Estimated by a model fitted to DFT

formula  symmetry  system  theory  remark  result
rutile TiO2  P42/mnm  vacant oxygen site beside rhenium in place of one titanium atom  ML-HSE06  shallow levels aren't counted  thermodynamic charge transition level (+3/+2) from the valence band 2.8 eV
α-quartz GeO2  P3121  In at a site normally held by Ge adjacent to an interstitial F atom  surrogate HSE06  -  complex binding energy with E_F at mid-gap -0.39 eV